Within ML-r²SCAN with HSE06 band edges, a ScGe/ZnO(0001) Schottky junction (remark: this method failed a lab check) is found to have an electron barrier of -0.54 eV.
Within ML-DFT (r2SCAN), a triclinic BiB7O12(100) slab (space group P1) (from the bulk band edges) is found to have an ionization potential of 8.04 eV.